These calculated values have been blurred a little, so none is exact

[approximate HSE06] LaAlO3 (space group R-3c), interstitial Zn diffusion, rhombohedral, charge +2: rate-limiting migration barrier (in all three dimensions) = 0.89 eV
[approximate HSE06] α-quartz SiO2 (space group P3221), complex of the O interstitial and an interstitial O atom at nearest-neighbour separation: energy gain upon O_i(0) + O_i(+1) → O_i–O_i(+1) = 2.16 eV
[approximate HSE06] theta-Al2O3 (space group C2/m), F_O-N_O complex: energy gain upon F_O(-1) + N_O(-1) → F_O–N_O(-2) = 0.08 eV
[approximate HSE06] monoclinic HfO2, Lu on Hf's site next to Y on Hf's site: binding energy (positive if they attract) (between neutral defects) = 0.97 eV
[approximate HSE06] ZB InP, Cd substituting for In next to a P atom occupying an In site: binding energy (positive if they attract) (Cd_In(-1) + P_In(+2) → Cd_In–P_In(+1)) = 0.39 eV
[approximate HSE06] wurtzite GaN, first-neighbour pair formed by Li at a site normally held by Ga and the O_N substitutional defect: reaction energy gain for Li_Ga(-1) + O_N(+1) → Li_Ga–O_N(0) = 1.66 eV
[approximate HSE06] BN (space group P63/mmc), vanadium migration by the interstitial mechanism, hexagonal, charge +2, unpaired electrons: 3: migration barrier (within the (0 0 1) plane) = 1.48 eV
[approximate HSE06] 4H-SiC, Sc replacing a Si atom next to a vacancy on the C site: binding energy evaluated at the valence band's top = 2.04 eV